Ni1 Sc3 Zn2 [P4/mmm, no. 123]
functional: ML-r²SCAN
estimated band gap with spin-orbit coupling: 0.00 eV

Ga1 Hf1 O6 Pa1 [P42nm, no. 102]
functional: ML-HSE
estimated least direct gap: 4.77 eV